Estimates, from a fitted model

Columns: ML-estimated fundamental gap [electron volts]; ML-estimated bulk modulus K [gigapascals]; ML-estimated Young's modulus [GPa]; ML-estimated Debye temperature θ_D [kelvin]; ML-estimated zero-frequency dielectric constant
BiMgCs is 0.18, 18.4, 28.4, 160, 13
FeErS₃ is 0.79, 76, 95, 300, 19
Cu₂ZnSnS₀.₂Se₃.₈ is 1.02, 62, 67, 250, 13
BiSF is 1.73, 47.4, 55, 200, 63
YLiRb₂Cl₆ (Fm-3m, No. 225) is 7.24, 22.0, 29.0, 220, 8
TlGdS₁.₇As₀.₃ (R-3m, No. 166) is 1.59, 44.3, 60, 190, 27
Tl₀.₉In₀.₉Sn₀.₁S₂ is 2.38, 30.9, 39.0, 180, 35
Rb3Nb3SiS6O23 is 3.56, 25.9, 48.4, 310, 12